To the reader: each result here is what a machine-learned model estimates the named functional would give, not a calculation or measurement. Some random noise has been added.

For a single Ti interstitial with Pt occupying one Ga site as its nearest neighbour in crystalline InGaZnO4, with Ga and Zn ordered in rows, the pair binding energy (energy of the isolated neutral defects minus that of the neutral pair) expected from ML-HSE06 is about 3.8 eV.
In this work, the segregation energy (final minus initial energy as the dopant leaves the semiconductor interior for the best interface site) for Re (hcp) on Ge(001) with Al substituting for Ge at the interface (remark: an idealized interface) at the ML-r2SCAN level is -1.3 eV.
If ML-r2SCAN is used for an interface between CuAl and Si(110) containing the As_Si substitutional defect (remark: an idealized interface), the resulting segregation energy is -1.4 eV.
If you need the relaxed film-substrate work of separation for the Ir(111)/baddeleyite-type ZrO2(-111) interface with H at a coverage of 0.57 ML (remark: not checked against measurements), ML-r2SCAN gives 0.66 J/m².
We report the ML-HSE06 pair stabilization energy (energy saved by combining two neutral defects into a neutral complex) for the nearest-neighbour configuration of C substituting for O and Cl at a site normally held by O in ZrO2 as 3.1 eV.
We report the ML-r2SCAN work of separation after relaxation for fluorite-type NiSi2(110) coated with NiAl(110), with Al at 9.8 atoms per nm² at the boundary (remark: not checked against measurements) as 2.2 J/m2.
The short answer is that the ML-HSE06 total cluster binding energy for the vacancy-centred C2AsV cluster in Ge (remark: all defects neutral) is 2.0 eV.
If ML-HSE06 is used for the Ag_i defect held at a vacancy whose nearest neighbours include three Zn in Si (Fd-3m), the resulting interstitial binding energy (relative to the existing neutral cluster and a distant neutral interstitial, positive if bound) is 3.5 eV.
Question: For one La atom in place of a host In atom as a nearest neighbour of the Sr_In substitutional defect in InGaZnO4 (remark: all defects neutral), what is the pair binding energy in ML-HSE06? Answer: about 0.1 eV.
Checked the ML-HSE06 pair binding energy (energy of the isolated neutral defects minus that of the neutral pair) for the first-neighbour pair formed by one vanadium atom in an interstitial position and H substituting for N in AlN (P63mc) and got about 3.00 eV.
Within ML-HSE06, the interstitial binding energy (relative to the existing neutral cluster and a distant neutral interstitial, positive if bound) for a complex of one vacancy and one S on adjoining lattice sites in Si (Fd-3m) after capturing a single vanadium interstitial comes to 2.4 eV.
In the case of an interstitial Mo atom at the interface that Ge(001) forms with La (remark: an idealized interface), the interface segregation energy from ML-r2SCAN is about -2.16 eV.
Entry for the Li(110)/TaN-ended Ta2N(-12-11) (ε-Fe2N structure) stack with a sheet density of 1.4e15 Cl atoms per cm² between the layers (remark: this method has passed no lab check, and failed one on pairs that react): ML-r2SCAN+rVV10 work of separation (relaxed, with the impurity staying on whichever surface gives the lower energy) = about 0.37 J/m2.
Applied to the NiAl(110)/WB(112) (α-MoB structure) interface with C at 3.5 atoms per nm² (remark: not checked against measurements), ML-r2SCAN gives the work of separation (relaxed, with the impurity staying on whichever surface gives the lower energy) as 2.5 J/m2.
The entry for the Cr(110)-on-Na2O(111) (antifluorite structure) interface carrying O at a coverage of 0.56 ML (remark: this method failed a lab check: a work of adhesion's change between two substrates) records the ML-r2SCAN+rVV10 relaxed work of separation (cost per unit area of detaching the film, with the impurity on the more favourable face) as about 0.65 J/m².
Question: For a complex of substitutional Au on the Ge site and H on the Si sublattice at nearest-neighbour separation in SiGe, ordered as zinc blende (the real alloy is random), what is the defect-pair binding energy (all species neutral, positive for attraction) in ML-HSE06? Answer: 1.1 eV.
